Crystal; Space group; Method; Mean longitudinal polar phonon [meV]
Ga2InSbO7; Imma; ML-r²SCAN; 60.7